Surrogate-model predictions

Calculations on C on Hf's site next to F on O's site in monoclinic HfO2 [P21/c] with ML-predicted HSE yield a binding energy (positive if they attract) (C_Hf(+2) + F_O(+1) → C_Hf–F_O(+3)) of 0.38 eV.